# Learned estimates of DFT results

When the Cd (10-10)/1L Bi2Se3 contact is calculated with ML-r²SCAN+rVV10, the unrelaxed separation energy per unit area is 0.45 J/m².

When monolayer PtS2 on NbS2 is calculated with ML-r²SCAN+rVV10, the unrelaxed separation energy per unit area is 0.29 J/m².

When the CoSi2 (110)/1L InSe contact is calculated with ML-r²SCAN+rVV10, the unrelaxed separation energy per unit area is 0.61 J/m².

When the NiSi2 (111)/1L GeS contact is calculated with ML-r²SCAN+rVV10, the unrelaxed separation energy per unit area is 1.08 J/m².

When the HfN (100)/1L arsenene contact is calculated with ML-r²SCAN+rVV10, the unrelaxed separation energy per unit area is 1.71 J/m².

When monolayer Sb2Te3 on Mg(10-10) is calculated with ML-r²SCAN+rVV10, the unrelaxed separation energy per unit area is 0.82 J/m².

We ran ML-r²SCAN+rVV10 on the PdTe2/1L GaS contact and found that its unrelaxed separation energy per unit area is 0.22 J/m².

When monolayer SnSe on graphite is calculated with ML-r²SCAN+rVV10, the unrelaxed separation energy per unit area is 0.35 J/m².

We ran ML-r²SCAN+rVV10 on the Pd (111)/1L SnSe contact and found that its unrelaxed separation energy per unit area is 1.95 J/m².

When monolayer GaTe on Pd(110) is calculated with ML-r²SCAN+rVV10, the unrelaxed separation energy per unit area is 1.57 J/m².

When the Sb (01-12)/1L GeS contact is calculated with ML-r²SCAN+rVV10, the unrelaxed separation energy per unit area is 0.40 J/m².

We ran ML-r²SCAN+rVV10 on the NbN (100)/1L PtTe2 contact and found that its unrelaxed separation energy per unit area is 1.33 J/m².

We ran ML-r²SCAN+rVV10 on the Zn (0001)/1L WSe2 contact and found that its unrelaxed separation energy per unit area is 0.43 J/m².

We ran ML-r²SCAN+rVV10 on the Cr (100)/1L PtTe2 contact and found that its unrelaxed separation energy per unit area is 3.01 J/m².

We ran ML-r²SCAN+rVV10 on the NiTe2/1L h-BN contact and found that its unrelaxed separation energy per unit area is 0.25 J/m².

When monolayer GaS on NiSi2(110) is calculated with ML-r²SCAN+rVV10, the unrelaxed separation energy per unit area is 0.31 J/m².

We ran ML-r²SCAN+rVV10 on monolayer PbI2 on 1T-TaSe2 and found that its unrelaxed separation energy per unit area is 0.21 J/m².

We ran ML-r²SCAN+rVV10 on the NiSi2 (111)/1L SnSe2 contact and found that its unrelaxed separation energy per unit area is 0.91 J/m².

When monolayer WSe2 on Cr(100) is calculated with ML-r²SCAN+rVV10, the unrelaxed separation energy per unit area is 1.60 J/m².

We ran ML-r²SCAN+rVV10 on the Cu (110)/1L BiOBr contact and found that its unrelaxed separation energy per unit area is 0.55 J/m².

When the IrO2 (110)/1L Bi2Te3 contact is calculated with ML-r²SCAN+rVV10, the unrelaxed separation energy per unit area is 1.39 J/m².

When the Pb (100)/1L InSe contact is calculated with ML-r²SCAN+rVV10, the unrelaxed separation energy per unit area is 0.30 J/m².

When the 1T-TaS2/1L PtS2 contact is calculated with ML-r²SCAN+rVV10, the unrelaxed separation energy per unit area is 0.28 J/m².

We ran ML-r²SCAN+rVV10 on monolayer α-In2Se3 (tetrahedral In down) on TiN(110) and found that its unrelaxed separation energy per unit area is 2.77 J/m².

We ran ML-r²SCAN+rVV10 on the Fe (110)/1L arsenene contact and found that its unrelaxed separation energy per unit area is 1.78 J/m².

We ran ML-r²SCAN+rVV10 on the Mg (10-10)/1L arsenene contact and found that its unrelaxed separation energy per unit area is 0.53 J/m².

When monolayer GaSe on TaS2 is calculated with ML-r²SCAN+rVV10, the unrelaxed separation energy per unit area is 0.26 J/m².

We ran ML-r²SCAN+rVV10 on the VTe2/1L BiOBr contact and found that its unrelaxed separation energy per unit area is 0.23 J/m².

When the RuAl (110)/1L BiOI contact is calculated with ML-r²SCAN+rVV10, the unrelaxed separation energy per unit area is 0.70 J/m².

When the Sn (101)/1L PdS2 contact is calculated with ML-r²SCAN+rVV10, the unrelaxed separation energy per unit area is 0.43 J/m².

When the V (110)/1L GaS contact is calculated with ML-r²SCAN+rVV10, the unrelaxed separation energy per unit area is 4.53 J/m².

When monolayer α-In2Se3 (octahedral In down) on PdBi2 is calculated with ML-r²SCAN+rVV10, the unrelaxed separation energy per unit area is 0.49 J/m².